Estimates for ideal, clean interfaces

With ML-r2SCAN+rVV10, we obtain for the cubic Ti2C (100)/cubic TiTc (110) interface a work of separation of 4.1 J/m².

With ML-r2SCAN+rVV10, we obtain for the TiN (001)–Ta-terminated TaN (10−11) (tungsten carbide structure) interface (remark: this method has passed no lab check, and failed one on pairs that react) a work of separation of 2.73 J/m².